Estimates for ideal, clean interfaces

hexagonal Nb₅N₆(101̄2)/hexagonal TiSe(101̄0) interface by ML-estimated r2SCAN+rVV10 -> work of separation 1.29 J/m²
I4/mmm TiGa3(101) on P63/mmc Tm(0001) by ML-estimated r2SCAN+rVV10 -> work of separation 3.1 J/m²
orthorhombic BiF₃(100)/trigonal ZrS₂(0001) interface by ML-estimated r2SCAN+rVV10 -> work of separation 0.29 J/m²
pyrochlore La₂Zr₂O₇(110)/cubic ScNiBi(110) interface by ML-estimated r2SCAN+rVV10 -> work of separation 0.82 J/m²
fcc Al(110)/WC-type ZrTe(101̄1) interface by ML-estimated r2SCAN+rVV10 -> work of separation 1.83 J/m²
P213 PtAl(100) on P4/nmm ZrS(001) by ML-estimated r2SCAN+rVV10 -> work of separation 1.43 J/m²
tetragonal TaO₂(110)/tetragonal W₂B(211) interface by ML-estimated r2SCAN+rVV10 -> work of separation 2.5 J/m²
YB-terminated aluminium diboride-type YB₂(112̄1)–CuZn(110) interface by ML-estimated r2SCAN+rVV10 (remark: this method has passed no lab check, and failed one on pairs that react) -> work of separation 2.63 J/m²
β-K₂SO₄(001)/α-SeO₂(100) interface by ML-estimated r2SCAN+rVV10 -> work of separation 0.22 J/m²
rock salt-type BaO(001)–TiN(001) interface by ML-estimated r2SCAN+rVV10 (remark: this method failed a lab check: a work of adhesion's change between two substrates) -> work of separation 0.79 J/m²
hexagonal Ru(101̄0)/L21 Co₂MnAl(100) interface by ML-estimated r2SCAN+rVV10 -> work of separation 5.25 J/m²
molybdenum disilicide-type MoSi₂(110)–Li(110) interface by ML-estimated r2SCAN+rVV10 (remark: this method has passed no lab check, and failed one on pairs that react) -> work of separation 1.85 J/m²